# Learned estimates of DFT results for materials that may not exist

Crystal; Method; Remark; Static dielectric constant ε_0
Te-Ba-Se glass (11 at.% Ba and 7 at.% Se, balance Te); ML-DFT (r2SCAN); a learned potential made the glass; 34.1
tantalum yttrium oxide glass (Ta0.92Y0.08O2.42); ML-DFT (r2SCAN); a learned potential made the glass; 19.0
AlON glass (47.2 at.% Al, 16.9 at.% O and 35.9 at.% N); ML-DFT (r2SCAN); a learned potential made the glass; 9.8
Ge-Sb-S glass (20 at.% Sb and 19 at.% S, balance Ge); ML-DFT (r2SCAN); a learned potential made the glass; 26.7